Estimates, from a fitted model

ML-estimated energy of formation [eV/atom]
YSe3Cl15 | -0.91
Ba1.94Sr0.06Y2Mn4O11.08 | -2.81
calcium chromium tungsten oxide (Ca2Cr2WO8) | -2.71
Cd3Sn2B14O26 | -2.40
TeCl6 | -0.57
Rb2NaNdCl6 | -2.43
P4N3 | -0.08
SiAg8Se6 | -0.23
Ba2Na2BN3 | -0.80
Tb2TeS2 | -2.13
strontium copper oxide (Sr4Cu2O7) | -2.23
Cs2ZrI6 (cesium hexaiodozirconate) | -1.47
Na3Hg3AsS7 | -0.61
cesium yttrium bromide (Cs3YBr6) | -2.19
orthorhombic CdInSe2Br (Pnma, orthorhombic) | -0.78
Ag4Te2Rh2Se3 | -0.23